amorphous SiO2/HfO2 with an oxide layer of 75% Y and 25% P; ML-r2SCAN (remark: a learned potential made the glass; this method failed a lab check; the HfO2 is largely crystalline); threshold voltage shift: -0.345 V
amorphous SiO2/HfO2 gate stack with 75% Rb–25% Nb oxide dipole layer; ML-r2SCAN (remark: a learned potential made the glass; this method failed a lab check; the HfO2 is largely crystalline); threshold voltage shift: -1.645 V
amorphous SiO2/HfO2 gate stack with 75% Nb–25% Gd oxide dipole layer; ML-r2SCAN (remark: a learned potential made the glass; this method failed a lab check; the HfO2 is largely crystalline); threshold voltage shift: -0.186 V
amorphous SiO2/HfO2 gate stack with 50% Gd–50% Tm oxide dipole layer; ML-r2SCAN (remark: a learned potential made the glass; this method failed a lab check; the HfO2 is largely crystalline); threshold voltage shift: -0.345 V
amorphous SiO2/HfO2 gate stack with 75% In–25% Sn oxide dipole layer; ML-r2SCAN (remark: a learned potential made the glass; this method failed a lab check; the HfO2 is largely crystalline); threshold voltage shift: -0.126 V
amorphous SiO2/HfO2 gate stack with 75% Cs–25% Ag oxide dipole layer; ML-r2SCAN (remark: a learned potential made the glass; this method failed a lab check; the HfO2 is largely crystalline); threshold voltage shift: -2.022 V
amorphous SiO2/HfO2 gate stack with 75% Ti–25% P oxide dipole layer; ML-r2SCAN (remark: a learned potential made the glass; this method failed a lab check; the HfO2 is largely crystalline); threshold voltage shift: -0.207 V
amorphous SiO2/HfO2 gate stack with 75% La–25% Cs oxide dipole layer; ML-r2SCAN (remark: a learned potential made the glass; this method failed a lab check; the HfO2 is largely crystalline); threshold voltage shift: -0.960 V
amorphous SiO2/HfO2 gate stack with 75% Zr–25% Ta oxide dipole layer; ML-r2SCAN (remark: a learned potential made the glass; this method failed a lab check; the HfO2 is largely crystalline); threshold voltage shift: -0.100 V
amorphous SiO2/HfO2 gate stack with 75% Bi–25% Ge oxide dipole layer; ML-r2SCAN (remark: a learned potential made the glass; this method failed a lab check; the HfO2 is largely crystalline); threshold voltage shift: -0.615 V
amorphous SiO2/HfO2 gate stack with 75% Zr–25% Sc oxide dipole layer; ML-r2SCAN (remark: a learned potential made the glass; this method failed a lab check; the HfO2 is largely crystalline); threshold voltage shift: -0.087 V
a-SiO2/a-HfO2 (oxide layer: 50% In + 50% W, 10.9×10¹⁴ cations/cm²); ML-r2SCAN (remark: a learned potential made the glass; this method failed a lab check; the HfO2 is largely crystalline); threshold voltage shift: -0.205 V